monoclinic BaLa2MgO5 (Pm) was studied in ML-r²SCAN, where its density equals 6.2 g/cm³.
Within ML-r²SCAN+U, trigonal CoSnNbO6 (P-31c) is found to have a distance to the next valence band of its spin of 0.01 eV.
tetragonal K4NpN5 (I4/m) was studied in ML-r²SCAN+rVV10 shifted to the HSE06 gap, where its refractive index at 589 nm (along c) equals 2.3.
Within ML-r²SCAN and r²SCAN+rVV10, orthorhombic BaSrMgP2 (Cmc21) is found to have a highest polar longitudinal frequency of 353 cm-1.